Crystal	Space group	Method	Result
GaP(110)–Ti₂Cu₃ interface	-	ML-r2SCAN	interface energy -0.37 J/m²
Y4W6O23F	P-1	ML-HSE06	predicted band gap 1.37 eV